Estimates, from a fitted model

Columns: ML-estimated Debye temperature [K]; ML-estimated melting point [K]
Lu₀.₉₇Ca₀.₀₃AgCu₄ (F-43m) 267, 1300
TaRh₂ 315, 2100
BaMg₂As₂ 318, 1800
CoNiVSi 391, 1600
Co₂ErRuO₆ 421, 1700
PrCoSn 259, 1500
La0.25Ce0.75GeSb 247, 1600
YPd₂Si 279, 1700
Ti₀.₁₂O₀.₈₈ 334, 500
MnSr6P4Se17 201, 1100
Ta₀.₉₈₅S₁.₆Se₀.₄ 229, 1600
Ba₂NiCu₂P₂O₂ 279, 1500
Mg₂MnNbSiC₃ 597, 1900
Nb₃Pd₀.₆₉Au₀.₃₁ 296, 1800
NbSe₁.₇₉Te₀.₂₁ 215, 1500
Ti₃Al₀.₆Ga₀.₄ 467, 1700
Si₇Hf₃ (I-43m) 463, 1900
Ga₂Dy₅Hf₃ 214, 1500
PrIrSn (P6₃mc) 236, 1900
YFeAsO (P4/nmm) 340, 1800
Eu₀.₉Ca₀.₁Fe₂As₂ 246, 1400
Ba₂Er₄Hf₃Sn₃S₁₇ 263, 1600
K₁₆Cd₃Sn₅Sb₈P₆ 184, 900
HfSiRh 341, 2400